A fitted model's guesses:

| crystal | symmetry | system | method | energy to exchange two nearby atoms [eV] |
|---|---|---|---|---|
| Hg$_2$SnGeP$_4$ | #82 | Ge/Sn site exchange, charge: 0 | ML-r²SCAN+rVV10 | 0.07 |
| Y$_3$Sc$_5$O$_{12}$ | #230 | Sc/Y site exchange, charge: 0 | ML-DFT (r2SCAN) | 1.00 |
| Ta$_9$VTe$_{25}$ | #82 | Ta/V site exchange, charge: 0 | ML-DFT (r2SCAN) | 0.35 |
| NaErO$_2$ | #14 | Er/Na site exchange, charge: 0 | ML-DFT (r2SCAN) | 1.49 |
| Ba2MgMoO6 | Fm-3m | Mg and Mo on each other's sites, charge: 0 | ML-DFT (r2SCAN) | 3.44 |
| ZrRh$_2$ | #132 | Rh/Zr site exchange, charge: 0 | ML-DFT (r2SCAN) | 2.90 |
| Sr2Ge3O8 | P-1 | Ge and Sr on each other's sites, charge: 0 | ML-DFT (r2SCAN) | 4.35 |
| Y$_4$IrCu$_3$ | #25 | Cu/Y site exchange, charge: 0 | ML-DFT (r2SCAN) | 2.54 |
| BaMg$_2$N$_2$ | #164 | Mg/Ba site exchange, charge: 0 | ML-DFT (r2SCAN) | 2.55 |
| Hf$_2$Ni$_{12}$As$_7$ | #174 | Hf/Ni site exchange, charge: 0 | ML-DFT (r2SCAN) | 1.58 |
| Mg$_3$Mn$_3$PdAu$_6$ | #51 | Au/Mg site exchange, charge: 0 | ML-DFT (r2SCAN) | 0.46 |
| NiCdSn | #216 | Sn/Cd site exchange, charge: 0 | ML-DFT (r2SCAN) | 0.42 |